Surrogate-model predictions

## α-quartz GeO2 [P3121], C on Ge's site next to interstitial Cu
ML-HSE06 results
binding energy (positive if they attract) (C_Ge(0) + Cu_i(+1) → C_Ge–Cu_i(+1)): 0.64 eV

## diamond cubic Si [No. 227], Zn$_\text{Si}$-Mn$_\text{i}$ complex
ML-predicted HSE06 results
remark: shallow levels aren't counted
transition level above valence band (0/-1): 1.13 eV

## HfZrO4 [Pc], B on Zr's site next to Ca on Hf's site, an ordered alloy
ML-HSE06 results
binding energy (positive if they attract) (B_Zr(-1) + Ca_Hf(-2) → B_Zr–Ca_Hf(-3)): 0.22 eV

## monoclinic O$_2$Zr [No. 14], Si$_\text{Zr}$-Be$_\text{i}$ complex
ML-HSE06 results
remark: shallow levels aren't counted
transition level above valence band (+2/0): 3.95 eV

## WS2 [P63/mmc], Hf migration by the interstitial mechanism, bulk 2H, charge +1
surrogate r2SCAN results
migration barrier: 1.6 eV

## 2H-AlN, P$_\text{Al}$-Cl$_\text{i}$ complex
ML-predicted HSE06 results
binding energy (positive if they attract) (between neutral defects): 2.19 eV

## 3C-GaP, Sc$_\text{Ga}$-Ti$_\text{Ga}$ complex
estimated HSE06 results
binding energy (positive if they attract) (Sc_Ga(0) + Ti_Ga(0) → Sc_Ga–Ti_Ga(0)): 0.08 eV

## 3C-CSi [No. 216], F$_\text{Si}$-v$_\text{Si}$ complex
estimated HSE06 results
binding energy (positive if they attract) (F_Si(+2) + v_Si(0) → F_Si–v_Si(+2)): 1.85 eV

## rock salt MgO, Ti hopping between interstitial positions, charge state +1
surrogate HSE06 results
migration barrier: 0.94 eV

## monoclinic Ga$_2$O$_3$, Ag$_\text{Ga}$-Sn$_\text{Ga}$ complex
ML-predicted HSE06 results
binding energy (positive if they attract) (Ag_Ga(-1) + Sn_Ga(+1) → Ag_Ga–Sn_Ga(0)): 0.49 eV

## cuprite Cu$_2$O, As$_\text{Cu}$-H$_\text{i}$ complex
ML-HSE06 results
remark: shallow levels aren't counted
transition level below conduction band (+1/0): 0.61 eV

## zinc blende SZn, Cl$_\text{i}$-Na$_\text{i}$ complex
ML-HSE06 results
binding energy (positive if they attract) (Cl_i(-1) + Na_i(+1) → Cl_i–Na_i(0)): 0.67 eV

## zinc blende CdTe [No. 216], P$_\text{Te}$-N$_\text{i}$ complex
surrogate HSE06 results
remark: shallow levels aren't counted
transition level above valence band (+1/0): 0.39 eV

## sapphire (Al$_2$O$_3$), Ba$_\text{Al}$-Zn$_\text{Al}$ complex
ML-estimated HSE06 results
binding energy (positive if they attract) (Fermi level at the conduction band's bottom): -0.36 eV

## zinc-blende GaAs [F-43m], Al on Ga's site next to C on As's site
surrogate HSE06 results
binding energy (positive if they attract) (Al_Ga(0) + C_As(-1) → Al_Ga–C_As(-1)): 0.07 eV

## zinc blende InP, O incorporated on the P sublattice neighboring the vanadium interstitial
surrogate HSE06 results
remark: shallow levels aren't counted
transition level above valence band (+2/+1): 0.69 eV